- WB2(0001) (P63/mmc)/GeF2(101) (P212121) interface: ML-r2SCAN+rVV10 with HSE06 band edges (remark: this method failed a lab check) n-type Schottky barrier 2.57 eV
- YAlSe3 (P21/c), (10-4) surface: ML-r2SCAN+rVV10 surface energy σ 0.57 J m⁻²
- Mo(110) on top of PbO(001) (litharge structure): ML-r2SCAN+rVV10 (remark: this method failed a lab check) separation work 1.04 J m⁻²
- Im-3m Mo(110) on I4/mmm NbGa3(001): ML-r2SCAN+rVV10 (remark: this method failed a lab check) ideal work of separation (W_sep) 4.49 J m⁻²
- La3Hf4N3 (P21/c), (001) surface: ML-r2SCAN surface energy σ 1.11 J m⁻²
- amorphous Si0.67C0.19N0.14 (density 2.475 g/cm³): ML-r2SCAN+rVV10 (remark: a learned potential made the glass) Young's modulus 160 GPa
- TiS2(0001) (P-3m1)/AlTaO4(010) (Pbcn): ML-r2SCAN+rVV10 (remark: this method failed a lab check) ideal work of separation (W_sep) 0.43 J m⁻²
- Mg2NbSi2 (Cmmm): ML-r2SCAN Drude plasma frequency 4.49 eV
- Al(111) on top of TiN(110) (rock salt structure): ML-r2SCAN+rVV10 (remark: this method failed a lab check) separation work 2.69 J m⁻²
- B16Co30Fe54 glass: ML-r2SCAN (remark: a learned potential made the glass) formation energy 0.03 eV per atom
- Br dissolved in Rh at 750 K: ML-r2SCAN segregation free energy at grain boundaries (ΔF_seg) -1.37 eV
- amorphous Ge18Si8Sn14Te60: ML-r2SCAN (remark: a learned potential made the glass) dielectric constant κ (static) 29.4
- YTiO3F (40-1) (C2/m), from the bulk band edges: ML-r2SCAN ionization potential (IP) 7.15 eV
- MoS2 monolayer–a-Al0.9Sr0.1O1.45 interface: ML-r2SCAN with hybrid band edges (remark: a learned potential made the glass; this method failed a lab check) conduction band discontinuity (barrier for electrons) 2.64 eV
- amorphous B32S68 (density 3.081 g/cm³): ML-r2SCAN+rVV10 (remark: a learned potential made the glass) Young's modulus 134 GPa
- PrPt2Ni2 (P4/nmm): ML-r2SCAN B0 161 GPa
- InMoOF2 (P4/mmm): ML-HSE06 high-frequency dielectric constant ε∞ 5.16
- AlInP2(112) (P-4m2) [zincblende (110)] on CaO(100) (Fm-3m): ML-r2SCAN+rVV10 with HSE06 band edges barrier height for holes going from AlInP2 to CaO 1.65 eV
- BiInTeO6 (P312), (11-20) surface, from the bulk band edges: ML-HSE06 ionization potential (IP) 7.24 eV
- Nb5Si3 contact to ZnTe(110): ML-r2SCAN γ_int 1.40 J m⁻²
- BaIrGa6 (111) (Pmma): ML-r2SCAN work function 3.52 eV
- TiN(100) (Fm-3m)/PtSb(10-11) (P63/mmc): ML-r2SCAN+rVV10 (remark: this method failed a lab check) ideal work of separation (W_sep) 1.73 J m⁻²
- Cu2Pt2O3 (I23): ML-r2SCAN+U and HSE06 high-frequency dielectric constant ε∞ 9.2
- BiLaO3 (P63cm): ML-r2SCAN B0 78 GPa